Estimates from a network trained on simulations.

formula	symmetry	functional	electronic polarizability volume [Å³ per formula unit]
C12H19N5O2	P-1	ML-HSE06	28.1
rhombohedral Sm7Mo7O30	R-3	ML-r²SCAN+U and HSE06	62.1
NaLiAl2Te4	I-4	ML-HSE06	34.9
triclinic LuWS4Cl	P-1	ML-r²SCAN	24.3
tetragonal Ca30CdZnO32	P4/mmm	ML-r²SCAN	82
n = 3 Ruddlesden-Popper Ca4Ti3O10	-	ML-r²SCAN and r²SCAN+rVV10	26.5
orthorhombic MgCa3Te4	Pmn21	ML-r²SCAN and r²SCAN+rVV10	39.4
monoclinic SrAl2S4	Cc	ML-r²SCAN	20.7
AsIrO4	Pnma	ML-HSE06	9.0
orthorhombic CuGeIrS4	Imma	ML-HSE06	21.5
triclinic SePo2	P1	ML-r²SCAN and r²SCAN+rVV10	20.2
rhombohedral SrZr(SO4)3	R3c	ML-HSE06	21.1
MnGeTeO6	P321	ML-r²SCAN+U and HSE06	11.4
triclinic NiInW2O8	P1	ML-HSE06	19.4
ZnRh2Se4	Fd-3m	ML-r²SCAN	28.2
orthorhombic Y2HfTe5	Pnma	ML-r²SCAN	43.7
monoclinic KNaV2O6	C2/c	ML-r²SCAN	14.9
orthorhombic MgRa(GeO3)2	Pmc21	ML-r²SCAN	14.9
orthorhombic BiAl2O2(SbO4)	Pnma	ML-HSE06	15.8
hexagonal Cd2InGaO5	P63/mmc	ML-r²SCAN	15.5
orthorhombic BiSO4	Pnc2	ML-r²SCAN+U and HSE06	10.1
trigonal CuNbF6	P312	ML-HSE06	11.8
rhombohedral KLa3Cr2O8(OH)6	R-3m	ML-HSE06	32.6
Li2ZnGeSe2S2	Pmn21	ML-HSE06	22.7